Estimates for ideal, clean interfaces

Task: estimate the ML-predicted r2SCAN+rVV10 result for the SrHg(100) [Pm3̄m]/Zr₃Si(100) [P4₂/n] interface.
Answer: separation work 2.35 J/m2

Q: What does ML-predicted r2SCAN+rVV10 give for the Sr₂Nb₅O₉(001) [P4/mmm]/TiPtGe(100) [F4̄3m] interface (remark: this method failed a lab check: work of separation)?
A: The separation work is 2.03 J/m2.

Q: What does ML-predicted r2SCAN+rVV10 give for the TiSe₂(0001) [P3̄m1]/BN(110) [F4̄3m] interface (remark: this method failed a lab check: work of separation)?
A: The separation work is 0.31 J/m2.

Q: What does ML-predicted r2SCAN+rVV10 give for the WSi₂(101) [I4/mmm]/W(100) [Im3̄m] interface?
A: The separation work is 4.93 J/m2.

Task: estimate the ML-predicted r2SCAN+rVV10 result for the Ti₉Se₂(010) [Pbam]/VP(101̄0) [P6₃/mmc] interface.
Answer: separation work 2.15 J/m2

Task: estimate the ML-predicted r2SCAN+rVV10 result for the VTc(110) [Pm3̄m]/Fe₃Al₂Si₄(010) [Cmcm] interface.
Answer: separation work 3.76 J/m2

Task: estimate the ML-predicted r2SCAN+rVV10 result for the Y₂C₃(100) [I4̄3d]/V₂Se₉(110) [C2/c] interface (remark: this method failed a lab check: work of separation).
Answer: separation work 2.85 J/m2

Q: What does ML-predicted r2SCAN+rVV10 give for the PdHg(101) [P4/mmm]/MgF₂(110) [P4₂/mnm] interface (remark: this method failed a lab check: work of separation)?
A: The separation work is 0.38 J/m2.

Q: What does ML-predicted r2SCAN+rVV10 give for the ZrB₂(101̄1) [P6/mmm]/Mg(0001) [P6₃/mmc] interface?
A: The separation work is 2.14 J/m2.

Q: What does ML-predicted r2SCAN+rVV10 give for Pm-3m SrTl(110) on Pm-3m Pd3Sn(111)?
A: The separation work is 2.06 J/m2.

Task: estimate the ML-predicted r2SCAN+rVV10 result for the Sn(100) [I4₁/amd]/ZrTe(101̄0) [P6̄m2] interface.
Answer: separation work 0.52 J/m2

Task: estimate the ML-predicted r2SCAN+rVV10 result for the Bi₃Se₄(0001) [R3̄m]/AuZn(111) [Pm3̄m] interface.
Answer: separation work 0.77 J/m2

Q: What does ML-predicted r2SCAN+rVV10 give for the Ag₂F(101̄0) [P3̄m1]/MgF₂(101) [P4₂/mnm] interface (remark: this method failed a lab check: work of separation)?
A: The separation work is 0.79 J/m2.

Task: estimate the ML-predicted r2SCAN+rVV10 result for the Nb₂AlC(101̄0) [P6₃/mmc]/TmIn₃(100) [Pm3̄m] interface.
Answer: separation work 2.02 J/m2

Q: What does ML-predicted r2SCAN+rVV10 give for Ru(0001) on Si-terminated CoSi(111) (remark: this method has passed no lab check, and failed one on pairs that react)?
A: The ideal work of separation (W_sep) is 4.35 J/m2.

Task: estimate the ML-predicted r2SCAN+rVV10 result for the CoGe(100) [C2/m]/Rb₂SnCl₆(100) [Fm3̄m] interface (remark: this method failed a lab check: work of separation).
Answer: separation work 0.26 J/m2